Surrogate-model predictions

B2 NdZn(110) on top of rhombohedral Ba2NF(01-12) / surrogate r2SCAN+rVV10 (remark: this method failed a lab check: work of separation) / work of separation 0.56 J/m²
monoclinic Hf2Te(001) on top of rhombohedral RbSmO2(10-14) / surrogate r2SCAN+rVV10 (remark: this method failed a lab check: work of separation) / work of separation 1.13 J/m²
tetragonal Ba2CaWO6(101) on top of rhombohedral InSe(0001) / surrogate r2SCAN+rVV10 / work of separation 0.38 J/m²
Cmmm Nb5B6(010) on Im-3m Na(110) / surrogate r2SCAN+rVV10 / work of separation 1.34 J/m²
cubic YH2(110) on top of cubic TaN(100) / surrogate r2SCAN+rVV10 / work of separation 1.91 J/m²
trigonal TiSe2(0001) on top of face-centered cubic Pb(111) / surrogate r2SCAN+rVV10 / work of separation 0.67 J/m²
rhombohedral BaTiO3(11-20) on top of cubic perovskite RbGeI3(100) / surrogate r2SCAN+rVV10 / work of separation 0.48 J/m²
tetragonal Nb5Se4(100) on top of cubic Li2Te(111) / surrogate r2SCAN+rVV10 (remark: this method failed a lab check: work of separation) / work of separation 0.18 J/m²